Surrogate-model predictions

formula	symmetry	case	functional	remark	result
bixbyite In2O3	-	O interstitial and substitutional Mg on the In site on neighbouring sites	ML-predicted HSE06	shallow levels aren't counted	transition level below conduction band (+2/+1) 2.37 eV
SiO2	P3221	As_O + V_O complex [+1], α-quartz	ML-predicted r2SCAN	-	migration enthalpy 3.99 eV
monoclinic ZrO2	-	La at a site normally held by Zr paired with the O_i defect at nearest-neighbour distance	surrogate HSE06	shallow levels aren't counted	ε(+2/+1) referenced to the valence band edge 0.56 eV
zinc-blende ZnTe	-	vacancy-mediated Ti_Zn (V_Zn partner), q = -2	ML-r2SCAN	-	energy barrier for diffusion (excluding formation) 1.37 eV